Estimated by a model fitted to DFT

compound, functional, remark, work of separation W_sep [J/m2]
Al (001) on a TiAl-ended Ti3AlN (001) substrate, surrogate r2SCAN+rVV10, "this method has passed no lab check, and failed one on pairs that react", 2.46
Ti3SiC2 (0001) [P6_3/mmc] deposited on Na2S (110) [Fm-3m], surrogate r2SCAN+rVV10, this method failed a lab check: work of separation, 1.5
LaZn (110) [Pm-3m] deposited on Mo3B2 (100) [P4/mbm], surrogate r2SCAN+rVV10, -, 3.31
Pb (001) on a MgAl2O4 (001) substrate, surrogate r2SCAN+rVV10, this method failed a lab check: a work of adhesion's change between two substrates, 0.36
I41/amd YSi2(101) on I4/mmm HfH2(112), surrogate r2SCAN+rVV10, -, 2.03
ThIr5 (11-21) [P6/mmm] deposited on WB2 (0001) [P6_3/mmc], surrogate r2SCAN+rVV10, -, 5.66
Pt5Se4 (001) [P2_1/c] deposited on Mo (110) [Im-3m], surrogate r2SCAN+rVV10, -, 2.95
CuCrO2 (11-20) [R-3m] deposited on BaTe2 (112) [I4/mcm], surrogate r2SCAN+rVV10, -, 0.86
V3Sn (110) [Pm-3n] deposited on AlF3 (11-20) [R-3c], surrogate r2SCAN+rVV10, this method failed a lab check: work of separation, 1.09
Pn-3m SiC2N4(100) on I41/a BaAu2O4(100), surrogate r2SCAN+rVV10, -, 1.23
Ni3C (11-23) [R-3c] deposited on YB2 (10-11) [P6/mmm], surrogate r2SCAN+rVV10, -, 3.65
SrCaSi (001) [Pnma] deposited on ZrS2 (0001) [P-3m1], surrogate r2SCAN+rVV10, -, 1.18
Ru (0001) [P6_3/mmc] deposited on Te2O5 (001) [P2_1], surrogate r2SCAN+rVV10, this method failed a lab check: work of separation, 1.49
Mo (100) [Im-3m] deposited on BaH2 (011) [Pnma], surrogate r2SCAN+rVV10, this method failed a lab check: work of separation, 1.75
P4/mbm V3B2(110) on R-3m Al4C3(0001), surrogate r2SCAN+rVV10, this method failed a lab check: work of separation, 2.76
RbIO3 (11-20) [R3m] deposited on CuAlS2 (110) [I-42d], surrogate r2SCAN+rVV10, -, 0.86
R-3m CdCN2(11-20) on Pnma BaCO3(101), surrogate r2SCAN+rVV10, -, 0.86
La (111) [Fm-3m] deposited on Hf3Ge2 (110) [P4/mbm], surrogate r2SCAN+rVV10, -, 3.11
Ni3S2 (10-11) [R32] deposited on YSF (10-10) [P6_3/mmc], surrogate r2SCAN+rVV10, this method failed a lab check: work of separation, 0.55
Y2C (10-14) [R-3m] deposited on V2C (110) [Pbcn], surrogate r2SCAN+rVV10, -, 3.05
Pm-3m FeCo(110) on Pbcn CaNb2O6(100), surrogate r2SCAN+rVV10, this method failed a lab check: work of separation, 0.51
Se (10-10) [P3_121] deposited on BiVO4 (11-1) [C2/c], surrogate r2SCAN+rVV10, -, 0.32
Al (111) [Fm-3m] deposited on MgPdF6 (01-12) [R-3], surrogate r2SCAN+rVV10, this method failed a lab check: work of separation, 4.09
IrSi (101) [Pnma] deposited on TaSi2 (0001) [P6_422], surrogate r2SCAN+rVV10, -, 3.42
Sc (0001) on a Nb2C (0001) substrate, surrogate r2SCAN+rVV10, "this method has passed no lab check, and failed one on pairs that react", 3.93
Cmcm CrB(111) on Pm-3n W(100), surrogate r2SCAN+rVV10, -, 5.62
ZnGa2O4 (110) [Fd-3m] deposited on Ge3N4 (10-10) [P31c], surrogate r2SCAN+rVV10, -, 2.57
LaSeF (10-10) [P6_3/mmc] deposited on SrZrO3 (010) [Pnma], surrogate r2SCAN+rVV10, -, 0.96
Ag (111) [Fm-3m] deposited on Sm2O2S (0001) [P-3m1], surrogate r2SCAN+rVV10, this method failed a lab check: work of separation, 0.65
Rh (100) [Fm-3m] deposited on RbCl (100) [Fm-3m], surrogate r2SCAN+rVV10, this method failed a lab check: work of separation, 0.48
Fm-3m HfC(100) on Im-3m Fe(100), surrogate r2SCAN+rVV10, -, 2.68
P42/mnm IrO2(100) on I4/mmm TaNi2(001), surrogate r2SCAN+rVV10, -, 3.83